Task: estimate the ML-DFT (r2SCAN) result for cubic C4Ca2Na6O16S (space group Fd-3).
Answer: Poisson's coefficient ν 0.279

Task: estimate the ML-DFT (r2SCAN) result for triclinic Au3Ga8MgZn10 (space group P-1).
Answer: Poisson's coefficient ν 0.367

Q: What does ML-DFT (r2SCAN) give for RuOs2B6 (space group Pmmn)?
A: The Poisson's coefficient ν is 0.236.

Task: estimate the ML-DFT (r2SCAN) result for monoclinic C3Cr2Sc2 (space group C2/m).
Answer: Poisson's coefficient ν 0.259